Values estimated by a neural network for materials that may not exist.

Crystal & Space group & Case & Functional & Remark & Result \\
\hline
Ge/In0.25Al0.75As on GaAs(001) & - & - & ML-HSE06 with spin–orbit coupling & this method failed a lab check & VBO (first layer relative to the second layer) 0.9 eV \\
Ag & Fm-3m & dilute Ta solute & ML-r2SCAN & - & solution enthalpy referenced to the pure solute element 2.2 eV \\
amorphous La$_{0.9}$Mg$_{0.1}$O$_{1.45}$ on top of Ge & - & - & ML-r²SCAN with hybrid band edges & a learned potential made the glass; this method failed a lab check & electron injection barrier 2.8 eV \\
SrAlMnNbO6 & Pc & - & ML-r²SCAN+U and HSE06 & - & high-frequency dielectric constant 4.2 \\
CuInO$_2$ (copper indium oxide) & P6$_3$/mmc & - & ML-r2SCAN & - & low-frequency dielectric constant 8 \\
rhombohedral MgTiO$_3$(01-12)/orthorhombic Rb$_2$PtS$_2$(011) interface & - & - & ML-r²SCAN+rVV10 with HSE06 band edges & - & VBO (film relative to the substrate) -2.8 eV \\
Cs2Ni2W3O12 & C2/c & - & ML-r²SCAN+U & - & predicted band gap 3.9 eV \\
fcc elemental tin & - & dilute-limit Cr incorporation & ML-r2SCAN & - & solution enthalpy referenced to the pure solute element 0.9 eV \\
BiNbSe4 & P2/m & - & ML-r²SCAN+rVV10 & - & Drude plasma energy ħΩ_p 1.2 eV \\
TiAl$_4$V$_4$SbC$_5$ & R3 & - & ML-r2SCAN & - & predicted band gap 0.0 eV \\
HgAl2SnO6 & Pnma & - & ML-HSE06 & - & predicted band gap 3.1 eV \\
monolayer SnSe2 on V(110) & - & - & ML-r²SCAN+rVV10 with HSE06 band edges & this method failed a lab check & n-type barrier height 0.6 eV \\
ordered CdTe$_{0.25}$Se$_{0.25}$S$_{0.5}$ & I-42m & point defect Li$_{\mathrm{i}}$ & ML-HSE06 & further charges may be stable & transition level ε(0/+) measured from the VBM 1.6 eV \\
AgNbGeO$_5$ & C2/c & - & ML-HSE06 & - & predicted band gap 3.4 eV \\
Li$_3$SbO$_4$ (lithium orthoantimonate) & P4$_2$/mnm & - & ML-r2SCAN & - & m$_e$* 0.5 mₑ \\
hexagonal LaBr$_3$(10-10)/rhombohedral RbNdSe$_2$(10-11) interface & - & - & ML-r²SCAN+rVV10 with HSE06 band edges & 4f levels left out & VBO (film relative to the substrate) -1.8 eV \\